Compound; Space group; Method; Predicted energy band gap [eV]
TiSnWO7; P21/m; ML-DD-r2SCANH with spin-orbit coupling; 4.17
ordered Cs0.5K0.5TlF2; P2_1/m; ML-HSE06; 4.16
K8Tl3Ta5O24; R3; ML-HSE06; 2.96
BaGdZn3GaO7; P6_3mc; ML-HSE06; 3.88
La9SbPN6; P2_1/m; ML-HSE06; 0.00
CsSn; Pm-3m; ML-HSE06; 1.08
LiLa2O2(PO4); P-1; ML-HSE06; 6.32
ZnGaN2; R-3m; ML-HSE06; 0.00
Y36Mo5SeO72; P-1; ML-HSE06; 3.61
C13H9Cl2N5; P-1; ML-HSE06; 3.72
NaRb2InF6; Fm-3m; ML-HSE06; 7.74
Co3As2PO12; I4_1; an ML model of an optimally tuned hybrid with spin-orbit coupling; 3.62
K7Li5Cd3Mn2Fe2Se14; Cm; ML-HSE06; 1.98
Mg2Mn3CrS8; C2/m; ML-HSE06; 0.00
MgPd4Pt4; I4/mmm; ML-HSE06; 0.00
CdI3; C2; ML-HSE06; 2.51
NaLi2As6H15O24; P2_1; ML-HSE06; 5.65
KPdHfF7; Pnna; ML-HSE06; 4.13
ordered Be3Sr1.5Ca0.5Ge2N6; P1; ML-HSE06; 4.21
K5NaO2Te; P4/mmm; ML-HSE06; 2.11
NMnBi2O8; Cmmm; ML-HSE06; 0.04
Ca2TeF2; I4/mmm; ML-HSE06; 2.66
Zn3Ga6Ge3As4P8; C2; ML-HSE06; 1.83
C13H18ClNO2Se; P-1; ML-HSE06; 4.19
Li5Hf3Sc5C2O20; P1; ML-DD-RSH-CAM; 7.55
K2CeTa5O15; P4/mbm; ML-HSE06; 2.75
Li6O(PO4)F; F-43m; ML-HSE06; 7.44
ZrNi2C2; P-3m1; ML-HSE06; 0.00
PaReTe6VO16(VO4)3; P1; ML-HSE06; 3.14
NaMgInCl6; P-31c; ML-HSE06; 5.23
CuBe2B2N5; Cmc21; ML-DD-r2SCANH with spin-orbit coupling; 2.42
ordered Mg0.875Hg0.125MnTeO; P1; ML-DD-r2SCANH with spin-orbit coupling; 1.73